| Formula | Symmetry | Case | Method | Remark | Result |
|---|---|---|---|---|---|
| a-(GeO2)0.452(Nb2O5)0.168(SrO)0.258(P2O5)0.123 | - | - | ML-r2SCAN+rVV10 | a learned potential made the glass | density 4.0 g/cm³ |
| Al2O3 with a W3Ni metal gate | - | - | ML-r2SCAN | a learned potential made the glass; this method failed a lab check | effective work function 4.1 eV |
| CPt | P63/mmc | - | ML-r2SCAN | - | estimated band gap 0.0 eV |
| I-42d CuInSe2(110) on P-1 Te3SeO8(001), fit 2 | - | - | ML-r2SCAN+rVV10 | this method failed a lab check | work of separation 0.3 J/m² |
| N in Cu at 900 K | - | - | ML-r2SCAN | - | free energy of segregation to grain boundaries -0.6 eV |
| 1L SnS2 supported on WSi2(110) | - | - | ML-r2SCAN+rVV10 | - | unrelaxed work of separation 3.2 J/m² |
| monolayer MoSe2 on Sc(0001) | - | - | ML-r2SCAN+rVV10 | - | unrelaxed work of separation 2.2 J/m² |
| NaAlPo2 | I-42d | - | ML-r2SCAN | - | electron effective mass 0.14 m_e |
| Sr3P2O3S4 | P63 | - | ML-r2SCAN+U and HSE06 | - | static dielectric constant 8 |
| Al2O3 with a Tl3Rh metal gate | - | - | ML-r2SCAN | a learned potential made the glass; this method failed a lab check | effective work function 3.8 eV |
| a-(SiO2)0.621(Al2O3)0.207(La2O3)0.172 | - | - | ML-HSE06 | a learned potential made the glass | estimated gap with tail states 5.7 eV |
| BaBe2ZnCd2Se6 | I-42d | - | ML-HSE06 | - | estimated band gap 2.6 eV |
| La2AsS | R-3m | - | ML-r2SCAN | - | plasma frequency 4.2 eV |
| amorphous Ge25Ga32Se43 | - | - | ML-r2SCAN | a learned potential made the glass | static dielectric constant 16 |
| Co3Al2Si2 | Pn-3m | - | ML-r2SCAN | - | shear modulus 109 GPa |
| a-(In2O3)0.727(Al2O3)0.091(SiO2)0.182 | - | - | ML-r2SCAN with HSE06's shift | a learned potential made the glass; this method failed a lab check | estimated Tauc gap 2.5 eV |
| Nb3Cl7 | Cmce | (100) surface plane | ML-r2SCAN | - | ionization potential 5.6 eV |
| Y2Hf2O5Se2 | I4/mmm | substitutional Mg impurity at the Y site (Mg(Y)), in the growth environment that most promotes this defect | ML-r2SCAN with HSE06 band edges | further charges may be stable | formation energy with Fermi level in mid gap 0.4 eV |
| a-Ga30Ge6Se64 | - | - | an ML model of a learned potential | - | density 4.4 g/cm³ |
| Nd2SbTe | P4/mmm | diffusion of interstitial Nd, path: the easiest | ML-r2SCAN+rVV10 on a learned potential's paths | - | migration barrier 0.5 eV |
| Cd2V2O7 | Fd-3m | - | ML-r2SCAN | - | electronic permittivity by r2SCAN 8 |
| Cu2OCl2 | Fdd2 | - | ML-r2SCAN | - | electronic permittivity 4.7 |
| Al2O3 with a Ti3Sn metal gate | - | - | ML-r2SCAN | a learned potential made the glass; this method failed a lab check | effective work function 3.9 eV |
| W2MoSe6 | P-6m2 | - | ML-GW (G₀W₀@r2SCAN) | - | estimated band gap 1.5 eV |